| Compound | Theory | Remark | Electron barrier from the first layer into the second [eV] |
|---|---|---|---|
| InₓGa₁₋ₓN (x = 0.375)/AlₓGa₁₋ₓN (x = 0.25) heterojunction on In₀.₁₈₇₅Al₀.₈₁₂₅N(101̄0) | ML-HSE06 + SOC | this method failed a lab check | 1.12 |
| MgS₁₋ₓTeₓ (x = 0.375)/GaP heterojunction on Hg₀.₀₆₂₅Cd₀.₉₃₇₅S(001) | ML-HSE06 + SOC | this method failed a lab check | -0.75 |
| Al0.6875Ga0.3125As0.75Sb0.25/In0.375Ga0.625As on In0.0625Al0.9375P(001) | ML-HSE06 + SOC | this method failed a lab check | -0.17 |
| Cd0.8125Mg0.1875Se/Al0.0625Ga0.9375Sb on InAs(001) | ML-HSE06 + SOC | this method failed a lab check | 0.55 |
| AlSb/InP₁₋ₓSbₓ (x = 0.375) heterojunction on InSb(110) | ML-HSE06 + SOC | this method failed a lab check | -1.22 |
| InₓGa₁₋ₓAs (x = 0.75)/Al₀.₂₅Ga₀.₇₅P₀.₅Sb₀.₅ heterojunction on InP(001) | ML-HSE06 + SOC | this method failed a lab check | 0.90 |
| CdTe/InₓAl₁₋ₓSb (x = 0.5) heterojunction on MgSe₀.₁₈₇₅Te₀.₈₁₂₅(110) | ML-HSE06 + SOC | this method failed a lab check | 0.13 |
| In0.25Al0.375Ga0.375As/Zn0.5625Cd0.4375S on GaAs0.75P0.25(110) | ML-HSE06 + SOC | this method failed a lab check | -0.35 |
| Ge/In₀.₃₁₂₅Al₀.₆₈₇₅As₀.₅P₀.₅ heterojunction on Ge(110) | ML-HSE06 + SOC | this method failed a lab check | 0.06 |
| CdS0.0625Se0.9375/GaSb on Cd0.4375Mg0.5625S0.9375Se0.0625(110) | ML-HSE06 + SOC | this method failed a lab check | 0.70 |
| ZnₓCd₁₋ₓSe (x = 0.4375)/In₀.₆₈₇₅Al₀.₃₁₂₅As₀.₁₂₅P₀.₈₇₅ heterojunction on GaSb(001) | ML-HSE06 + SOC | this method failed a lab check | 0.33 |
| InₓGa₁₋ₓAs (x = 0.8125)/In₀.₁₈₇₅Al₀.₈₁₂₅As₀.₆₂₅P₀.₃₇₅ heterojunction on AlP₀.₆₂₅Sb₀.₃₇₅(110) | ML-HSE06 + SOC | this method failed a lab check | 0.69 |